Estimates for ideal, clean interfaces

## Co (0001) in contact with C49-structured TiSi2 (010)
ML-estimated r²SCAN+rVV10 results
remark: this method has passed no lab check, and failed one on pairs that react
interface separation energy: 4.05 J/m^2

## rhombohedral RbYS2 (0001) on orthorhombic PbBr2 (001)
ML-estimated r²SCAN+rVV10 results
work of separation per unit area: 0.21 J/m^2

## P-6m2 TaN(10-10) on F-43m InSb(100)
ML-estimated r²SCAN+rVV10 results
remark: this method failed a lab check: work of separation
work of separation per unit area: 0.64 J/m^2

## CuPd (110) in contact with NbC (001)
ML-estimated r²SCAN+rVV10 results
remark: this method has passed no lab check, and failed one on pairs that react
interface separation energy: 2.68 J/m^2

## Ag (001) in contact with WB (112)
ML-estimated r²SCAN+rVV10 results
remark: this method has passed no lab check, and failed one on pairs that react
interface separation energy: 2.3 J/m^2

## Pm-3m RuAl(110) on Fd-3m ZrW2(110)
ML-estimated r²SCAN+rVV10 results
work of separation per unit area: 4.92 J/m^2

## Pmn21 WTe2(001) on Cmcm FeAl6(100)
ML-estimated r²SCAN+rVV10 results
work of separation per unit area: 0.7 J/m^2

## rhombohedral B (01-12) on cubic C (100)
ML-estimated r²SCAN+rVV10 results
work of separation per unit area: 5.38 J/m^2

## Zn(0001) on NbB(010) (CrB structure)
ML-estimated r²SCAN+rVV10 results
remark: this method has passed no lab check, and failed one on pairs that react
interface separation energy: 3.2 J/m^2

## TaN (10-11) [P-6m2] on MAX-phase Ti2GaN (10-10)
ML-estimated r²SCAN+rVV10 results
work of separation per unit area: 2.28 J/m^2

## Fm-3m DyH2(111) on Pm-3n Mo3Ge(111)
ML-estimated r²SCAN+rVV10 results
work of separation per unit area: 2.87 J/m^2

## Cu (111) in contact with C49-structured TiSi2 (010)
ML-estimated r²SCAN+rVV10 results
remark: this method has passed no lab check, and failed one on pairs that react
interface separation energy: 3.13 J/m^2

## hexagonal WN (10-10) on orthorhombic TlF (100)
ML-estimated r²SCAN+rVV10 results
remark: this method failed a lab check: work of separation
work of separation per unit area: 0.48 J/m^2

## trigonal SiO2 (10-10) on rhombohedral NiBr2 (0001)
ML-estimated r²SCAN+rVV10 results
work of separation per unit area: 0.22 J/m^2

## rock-salt KF (100) on chalcopyrite MgGeAs2 (001)
ML-estimated r²SCAN+rVV10 results
work of separation per unit area: 0.19 J/m^2

## P42/nmc HgI2(001) on I4/mmm Na2HgO2(110)
ML-estimated r²SCAN+rVV10 results
work of separation per unit area: 0.22 J/m^2

## orthorhombic ZrPtGe (100) on D022 NbGa3 (101)
ML-estimated r²SCAN+rVV10 results
work of separation per unit area: 3.62 J/m^2

## I4/m Nb4N5(100) on Pnma ThS2(001)
ML-estimated r²SCAN+rVV10 results
remark: this method failed a lab check: work of separation
work of separation per unit area: 1.53 J/m^2

## cubic MgAg (100) on hexagonal AuSn (10-11)
ML-estimated r²SCAN+rVV10 results
work of separation per unit area: 2.16 J/m^2

## β-In2S3 (001) on orthorhombic Cs2S3 (010)
ML-estimated r²SCAN+rVV10 results
work of separation per unit area: 0.66 J/m^2

## hexagonal PbI2 (0001) on cubic ScF3 (110)
ML-estimated r²SCAN+rVV10 results
work of separation per unit area: 0.17 J/m^2

## WC-type MoP (10-11) on orthorhombic TiGe2 (001)
ML-estimated r²SCAN+rVV10 results
work of separation per unit area: 3.53 J/m^2

## P4/nmm PaAs2(001) on Fm-3m TiC(100)
ML-estimated r²SCAN+rVV10 results
work of separation per unit area: 1.45 J/m^2

## Pm-3m YPt3(100) on Fddd TiSi2(001)
ML-estimated r²SCAN+rVV10 results
work of separation per unit area: 4.64 J/m^2

## rock-salt PaAs (100) on cubic MgAu (100)
ML-estimated r²SCAN+rVV10 results
work of separation per unit area: 1.84 J/m^2

## hcp Os (10-10) on hexagonal Hf (10-10)
ML-estimated r²SCAN+rVV10 results
work of separation per unit area: 5.88 J/m^2

## P4/mmm NbIr(101) on P-1 Mg2V2O7(001)
ML-estimated r²SCAN+rVV10 results
remark: this method failed a lab check: work of separation
work of separation per unit area: 1.66 J/m^2

## hexagonal ZnO (10-10) on monoclinic ScTaO4 (010)
ML-estimated r²SCAN+rVV10 results
work of separation per unit area: 1.86 J/m^2

## orthorhombic AlInN2 (010) [wurtzite (10-10)] on scheelite-type SrZnF4 (001)
ML-estimated r²SCAN+rVV10 results
work of separation per unit area: 1.28 J/m^2

## rhombohedral BiAlO3 (11-20) on orthorhombic SrBi2Ta2O9 (100)
ML-estimated r²SCAN+rVV10 results
work of separation per unit area: 1.39 J/m^2

## fergusonite PrNbO4 (22-1) on rhombohedral SmSI (0001)
ML-estimated r²SCAN+rVV10 results
work of separation per unit area: 0.44 J/m^2

## cubic TiW (110) [bcc (110)] on rhombohedral B6As (10-11)
ML-estimated r²SCAN+rVV10 results
remark: this method failed a lab check: work of separation
work of separation per unit area: 4.02 J/m^2